ML-r2SCAN meta-GGA predicts that largely disordered NiY on amorphous HfO2 with 7 O/nm² between them (remark: a learned potential made the glass) has a unrelaxed work of separation of 3.63 J/m². ML-r²SCAN+U predicts that CaBa2(AsO4)2 (R-3) has an electron effective mass of 0.45 m_e.